formula	symmetry	functional	remark	top zone-centre optical mode [cm^-1]
tetragonal BeZn$_{2}$Ge$_{2}$As$_{6}$	I$\bar{4}$	ML-r²SCANh	without LO-TO splitting	487
LaCuBa2F8	Cmmm	ML-r²SCAN+U	without LO-TO splitting	427
orthorhombic Cs$_{8}$TeSe$_{3}$Br$_{20}$O$_{4}$	Cmcm	ML-r²SCAN+rVV10	without LO-TO splitting	719
Cr3TiO6	P1	ML-r²SCAN+U	without LO-TO splitting	682
monoclinic SrCu(TeO$_{3}$)$_{2}$	C2/c	ML-r2SCAN	without LO-TO splitting	793
cubic Li$_{2}$ZnIn	F$\bar{4}$3m	ML-r2SCAN	without LO-TO splitting	344
DyBO3	R-3c	ML-r2SCAN	without LO-TO splitting	1282
cubic Ba$_{2}$ErMoO$_{6}$	P2$_{1}$3	ML-r²SCAN+U	without LO-TO splitting	803
tetragonal Gd$_{2}$W$_{2}$O$_{7}$	I4$_{1}$/a	ML-r²SCAN+U	without LO-TO splitting	749
VRu	Pm-3m	ML-r2SCAN	without LO-TO splitting	163
monoclinic Hf$_{2}$O$_{3}$(TeO$_{3}$)	P2$_{1}$	ML-r2SCAN	without LO-TO splitting	818
orthorhombic YGaS$_{3}$	Ama2	ML-r²SCAN+rVV10	without LO-TO splitting	392
Y2Cu2O5	Pnma	ML-r2SCAN	without LO-TO splitting	650
hexagonal Pt$_{5}$CuBi$_{3}$	P6$_{3}$/mcm	ML-r2SCAN	without LO-TO splitting	194
cubic zinc indium selenide	Fd$\bar{3}$m	ML-r²SCAN+rVV10	without LO-TO splitting	229
monoclinic Li$_{4}$NiHfO$_{6}$	C2	ML-r2SCAN	without LO-TO splitting	669